Estimates from a network trained on simulations for possibly hypothetical materials (not calculations):

ML-HSE predicts that the H interstitial in gallium tantalate (GaTaO₄) (space group P2/c) (remark: further charges may be stable) has a transition level ε(1+/0) measured from the VBM of 4.71 eV.
ML-r²SCAN with HSE06 band edges predicts that O-site F in Ba₃O₆PtZn (space group R3̄c) (remark: further charges may be stable) has a transition level ε(1+/0) measured from the VBM of 2.11 eV.
ML-HSE gives Si-site P in As₄Cd₂GeSi (space group I4̄) (remark: further charges may be stable) a transition level ε(1+/0) measured from the VBM of 1.03 eV.
ML-HSE gives a vacancy on the H sublattice in H₆Na₂Pd (space group Fm3̄m) (remark: further charges may be stable) a transition level ε(1+/0) measured from the VBM of 2.23 eV.
ML-DD-RSH-CAM gives a P-on-In antisite in ordered InAs₀.₇₅P₀.₂₅ (space group P4̄3m) (remark: further charges may be stable) a transition level ε(1+/0) measured from the VBM of 0.73 eV.
ML-r²SCAN with HSE06 band edges gives In vacancy in SrIn2As2 (space group P63/mmc) (remark: further charges may be stable) a transition level ε(1+/0) measured from the VBM of 0.01 eV.
ML-HSE predicts that Ta-site Mo in lithium tantalate (LiTaO₃) (space group R3c) (remark: further charges may be stable) has a transition level ε(1+/0) measured from the VBM of 3.58 eV.
ML-r²SCAN+rVV10 with HSE06 band edges predicts that Cl on O's site in BaBi2O4 (space group C2/m) (remark: further charges may be stable) has a transition level ε(1+/0) measured from the VBM of 3.35 eV.